Crystal; Space group; Case; Functional; Frequency at which the normalised accumulated lattice thermal conductivity reaches 90% [cm⁻¹]
monoclinic AlCrS5H; P2_1/c; at 300 kelvin; ML-DFT-r2SCAN; 142
cubic SnLi8Sb4; Fd-3m; at 300 kelvin; ML-r2SCAN+rVV10; 69
monoclinic BaKAsS4; P2_1/m; at 300 kelvin; ML-r2SCAN+rVV10; 115
triclinic FeBSe3; P-1; at 300 kelvin; ML-DFT-r2SCAN; 97
monoclinic Fe3Ca3Si4C4Se6O20; P2_1; at 300 kelvin; ML-DFT-r2SCAN; 143
trigonal PbMoI6; P-31c; at 300 kelvin; ML-r2SCAN+rVV10; 57
trigonal SnThAt6; P-31c; at 300 kelvin; ML-r2SCAN+rVV10; 69
orthorhombic MoWTe2S2; Pmma; at 300 kelvin; ML-r2SCAN+rVV10; 114
hexagonal RbNiBr3 (rubidium nickel tribromide); P6_3/mmc; at 300 kelvin; ML-r2SCAN+U+rVV10; 149
La3Ga3Al2PuO14; P21/c; at 300 K; ML-DFT-r2SCAN; 222
monoclinic CdTlS2Br; C2; at 300 kelvin; ML-DFT-r2SCAN; 92
monoclinic Ga2V2Sr5Sb2O18; Pc; at 300 kelvin; ML-DFT-r2SCAN; 322